* TeSbP (C2), substitutional arsenic impurity at the phosphorus site (As_P), at the chemical potential limit most favorable to the defect: ML-r²SCAN+rVV10 with HSE06 band edges (remark: further charges may be stable) formation energy with Fermi level in mid gap 0.04 eV
* ordered MgBr₀.₅Cl₁.₅ (R-3m), substitutional oxygen impurity at the bromine site (O_Br), at the chemical potential limit most favorable to the defect: ML-r²SCAN+rVV10 with HSE06 band edges (remark: further charges may be stable) formation energy with Fermi level in mid gap 1.52 eV
* AIS (R-3m), substitutional gallium impurity at the indium site (Ga_In), at the chemical potential limit most favorable to the defect: ML-r²SCAN with HSE06 band edges (remark: further charges may be stable) formation energy with Fermi level in mid gap 0.46 eV
* Na₅Nd₄Si₄O₁₆F (I-4), substitutional magnesium impurity at the sodium site (Mg_Na), at the chemical potential limit most favorable to the defect: ML-r²SCAN with HSE06 band edges (remark: further charges may be stable) formation energy with Fermi level in mid gap -0.08 eV
* ZnBe3Te4 (P63mc), interstitial H: an ML model of the study of a defect (r²SCAN+rVV10, against HSE06's band edges) (remark: further charges may be stable) defect's formation energy in mid-gap, under the growth that favours it 1.43 eV
* NaBaAs₃O₉ (P2₁2₁2₁), barium interstitial (Baᵢ), at the chemical potential limit most favorable to the defect: ML-r²SCAN with HSE06 band edges (remark: further charges may be stable) formation energy with Fermi level in mid gap 2.02 eV
* Be₄CdPo₄Te (I-4), hydrogen interstitial defect (Hᵢ): an ML model of the study of a defect (r²SCAN, against HSE06's band edges) (remark: further charges may be stable) defect's formation energy in mid-gap, under the growth that favours it 1.28 eV
* Be₂PoTe (P-4m2), missing tellurium atom (V_Te), at the chemical potential limit most favorable to the defect: ML-r²SCAN+rVV10 with HSE06 band edges (remark: further charges may be stable) formation energy with Fermi level in mid gap 3.54 eV
* vanadium(IV) carbonate (I-42d), missing oxygen atom (Va_O), at the chemical potential limit most favorable to the defect: ML-r²SCAN with HSE06 band edges (remark: further charges may be stable) formation energy with Fermi level in mid gap 1.30 eV
* Cd₃BeS₄ (I-42m), substitutional silver impurity at the cadmium site (Ag_Cd): an ML model of the study of a defect (r²SCAN, against HSE06's band edges) (remark: further charges may be stable) defect's formation energy in mid-gap, under the growth that favours it 0.39 eV
* Ba₃Al₂As₄ (C2/c), arsenic-on-aluminum antisite (As_Al), at the chemical potential limit most favorable to the defect: ML-r²SCAN with HSE06 band edges (remark: further charges may be stable) formation energy with Fermi level in mid gap 1.02 eV
* Ba4ZrSe6 (R-3c), K on Ba's site: an ML model of the study of a defect (r²SCAN, against HSE06's band edges, with one trapped carrier's self-interaction removed) (remark: further charges may be stable) defect's formation energy in mid-gap, under the growth that favours it -0.27 eV
* TiSnO₃ (P2₁/m), substitutional lutetium impurity at the tin site (Lu_Sn), at the chemical potential limit most favorable to the defect: ML-r²SCAN+rVV10 with HSE06 band edges (remark: further charges may be stable) formation energy with Fermi level in mid gap 1.20 eV
* K₂RuTe₃O₁₂ (R-3m), substitutional strontium impurity at the potassium site (Sr_K), at the chemical potential limit most favorable to the defect: ML-r²SCAN with HSE06 band edges (remark: further charges may be stable) formation energy with Fermi level in mid gap 0.17 eV
* AgPS (Pnma), manganese interstitial defect (Mnᵢ): an ML model of the study of a defect (r²SCAN, against HSE06's band edges) (remark: further charges may be stable) defect's formation energy in mid-gap, under the growth that favours it 2.40 eV
* KBaYSi2O7 (P21/c), Pm on Y's site, in the growth that favours it most: ML-r²SCAN with HSE06 band edges (remark: further charges may be stable) formation energy with Fermi level in mid gap 0.04 eV
* Sr₃GeO₅ (P4/ncc), lithium interstitial defect (Liᵢ), at the chemical potential limit most favorable to the defect: ML-r²SCAN with HSE06 band edges (remark: further charges may be stable) formation energy with Fermi level in mid gap 0.74 eV
* tellurium (R-3), substitutional bromine (Br_Te), at the chemical potential limit most favorable to the defect: ML-r²SCAN+rVV10 with HSE06 band edges (remark: further charges may be stable) formation energy with Fermi level in mid gap 0.99 eV
* triclinic CaGe₂O₅, substitutional antimony impurity at the germanium site (Sb_Ge), at the chemical potential limit most favorable to the defect: ML-r²SCAN with HSE06 band edges (remark: further charges may be stable) formation energy with Fermi level in mid gap -0.19 eV
* MgGa2SiAs4 (I-42m), Zn on Si's site, in the growth that favours it most: ML-r²SCAN with HSE06 band edges (remark: further charges may be stable) formation energy with Fermi level in mid gap 0.88 eV
* BaSbO₂F (Cmcm), substitutional potassium impurity at the barium site (K_Ba), at the chemical potential limit most favorable to the defect: ML-r²SCAN with HSE06 band edges (remark: further charges may be stable) formation energy with Fermi level in mid gap -0.23 eV
* C₁₀H₂₄N₂NiO₆ (C2), hydrogen-on-nitrogen antisite (H_N), at the chemical potential limit most favorable to the defect: ML-r²SCAN with HSE06 band edges (remark: further charges may be stable) formation energy with Fermi level in mid gap 0.88 eV
* LiBeSnPN₄ (I-4), hydrogen interstitial defect (Hᵢ): an ML model of the study of a defect (r²SCAN, against HSE06's band edges) (remark: further charges may be stable) defect's formation energy in mid-gap, under the growth that favours it 1.24 eV
* ordered Sn₀.₁₂₅Ge₀.₈₇₅Te (R3m), fluorine interstitial defect (Fᵢ): an ML model of the study of a defect (r²SCAN+rVV10, against HSE06's band edges) (remark: further charges may be stable) defect's formation energy in mid-gap, under the growth that favours it 0.73 eV